These notes report only estimates from a machine-learned model of what the named methods would give, not calculations or measurements. Some random noise has been added.

Within the ML-DFT (r2SCAN) approximation, the interface segregation energy (lowest-energy interface site minus semiconductor bulk site) for the Ta_i defect in the interfacial region of TaIr3 (relaxed from COD 1538001)/silicon (110) (remark: an idealized interface) takes the value -2.9 eV.
Next is an extra sodium atom between lattice sites at the junction of scandium monogermanide (CrB type) and germanium (111) (remark: an idealized interface), where ML-DFT (r2SCAN) puts the bulk-to-interface transfer energy (dopant energy at the best interface site minus that in the semiconductor) at -0.2 eV.
Our ML-DFT (r2SCAN) estimate of the interface segregation energy (lowest-energy interface site minus semiconductor bulk site) for one sodium atom in an interstitial position at the boundary between germanium (111) and a film of TaNi2 (remark: an idealized interface) is about -1.37 eV.
ML-DFT (r2SCAN) predicts the dopant segregation energy (positive if the dopant prefers the semiconductor interior to every interface site) for one antimony atom in place of a host Si atom where TaSn2 (relaxed from COD 1527604) meets silicon (001) (remark: an idealized interface) to be -1.2 eV.
The value we adopt for the ML-DFT (r2SCAN) segregation energy per dopant atom of the Sc5Sn3 (relaxed from COD 8104090)/silicon (001) heterointerface hosting the nitrogen-on-Si substitution (remark: an idealized interface) is about -3.2 eV.
The entry for aluminum at an interstitial site at the pentatungsten trisilicide (W5Si3 type)/silicon (111) interface (remark: an idealized interface) records the ML-DFT (r2SCAN) dopant segregation energy as about -2.1 eV.
With ML-DFT (r2SCAN), the segregation energy (final minus initial energy as the dopant leaves the semiconductor interior for the best interface site) for the Ni_i defect at the interface between Ca5Ge3 and SiGe (001) (remark: an idealized interface) is about -1.1 eV.
The value we adopt for the ML-DFT (r2SCAN) interfacial dopant segregation energy of one lithium atom in an interstitial position at the Ir2Si/silicon (110) interface (remark: an idealized interface) is -0.4 eV.
The entry for a single niobium interstitial placed at the cobalt (hcp)-on-SiGe (110) interface (remark: an idealized interface) records the ML-DFT (r2SCAN) segregation energy as -2.00 eV.
For the titanium/germanium (110) interface with gold at an interstitial site (remark: an idealized interface), we find the ML-DFT (r2SCAN) segregation energy (minimum dopant energy over interface sites minus its energy within the semiconductor) to be -3.7 eV.
Note that the ML-DFT (r2SCAN) solute segregation energy (energy with the dopant at its preferred interface site less that with it in the semiconductor) for the nitrogen-on-Si substitution at the interface that SiGe (110) forms with molybdenum (remark: an idealized interface) is -2.3 eV.
Going by ML-DFT (r2SCAN), the interface segregation energy for tin substituting for Si at the plane of contact between Al2Mg2O5 and silicon (001) (remark: an idealized interface; a learned potential made the glass) should be about -0.4 eV.
Turning to a single titanium interstitial located at the silicon (001)/PdGa boundary (remark: an idealized interface), the ML-DFT (r2SCAN) segregation energy (best interface site versus semiconductor bulk, negative values favour pile-up) amounts to -1.4 eV.
